Machine-learning estimates for known or invented materials

## Nb2Te3S (space group P3m1, No. 156)
ML-r2SCAN+rVV10 results
plasma energy ħω_p: 1.42 eV

## TlNpI2Br6 (space group P-1)
ML-r2SCAN+rVV10 results
ΔH_f: -0.93 eV/atom

## Ca5(AsO4)3Cl (space group P63/m, No. 176)
ML-DFT (r2SCAN) results
static dielectric constant ε_0: 11.2

## amorphous Ta62Zn14Mg15In9 oxide
ML-r2SCAN+rVV10 results
remark: a learned potential made the glass
ΔE_form: -2.83 eV/atom